A fitted model's guesses for materials that may not exist:

LiNbO2(IO3)2 (P-43m)
functional: ML-HSE06 hybrid DFT
predicted lowest direct bandgap including spin-orbit interaction: 4.3 eV

ZnSiO3 (100) contacted by tetragonal MoO2 (100)
functional: ML-r2SCAN+rVV10 with HSE06 band edges
remark: this method failed a lab check
p-type barrier height: 2.5 eV

Tl2CeVCl8 (thallium cerium vanadium chloride) (P2/m)
functional: ML-r2SCAN+U
net magnetization: 0.07 T

intermetallic Zr2Pd2InBi (I-42d)
functional: ML-r2SCAN meta-GGA
highest thickness-shear piezoelectric coupling K²: 0 %